crystal  symmetry  theory  permittivity at 633 nm (ε1)
Mo2RuAl  F-43m  ML-DFT (r2SCAN)  15
MgNiRhIn  F-43m  ML-DFT (r2SCAN)  -5